1. orthorhombic ZrNiGaGe (Pmmm, orthorhombic): ML-DFT-r2SCAN density 7.82 g/cm³